Surrogate-model predictions

| Crystal | Functional | Remark | W_sep [J/m^2] |
|---|---|---|---|
| P-6m2 MoC(11-20) on Pnma Ir2Si(010) | ML-predicted r²SCAN+rVV10 | - | 4.21 |
| P6₃mc CdS (101̄0) on a F4̄3m BeTe (111)B substrate | ML-predicted r²SCAN+rVV10 | - | 0.84 |
| Cmcm LaRh(010) on F-43m CuCl(110) | ML-predicted r²SCAN+rVV10 | this method failed a lab check: work of separation | 1.39 |
| R-3m NaInS2(10-14) on Cmce BaB2Se6(001) | ML-predicted r²SCAN+rVV10 | - | 0.29 |
| P3̄1m Ta₂N (101̄0) on a P2/c ScNbO₄ (010) substrate | ML-predicted r²SCAN+rVV10 | this method failed a lab check: work of separation | 2.71 |
| R3m RbIO₃ (112̄0) on a F4̄3m GaN (110) substrate | ML-predicted r²SCAN+rVV10 | - | 1.03 |
| I4̄2m V₃S (101) on an Im3̄m Li (100) substrate | ML-predicted r²SCAN+rVV10 | - | 1.7 |
| P6₃/mmc Tc (101̄1) on a R3̄m KLaO₂ (0001) substrate | ML-predicted r²SCAN+rVV10 | this method failed a lab check: work of separation | 0.5 |
| Fm-3m YSe(100) on P-3m1 CaZn2As2(10-11) | ML-predicted r²SCAN+rVV10 | this method failed a lab check: work of separation | 0.81 |
| Fd3̄m PrPt₂ (110) on an I4̄2m V₃S (100) substrate | ML-predicted r²SCAN+rVV10 | - | 3.42 |
| I4/m Ti₄O₅ (001) on an I4/m Nb₄N₅ (001) substrate | ML-predicted r²SCAN+rVV10 | - | 3.8 |
| R3̄m RbLuS₂ (101̄1) on a F4̄3m YPtSb (110) substrate | ML-predicted r²SCAN+rVV10 | - | 0.69 |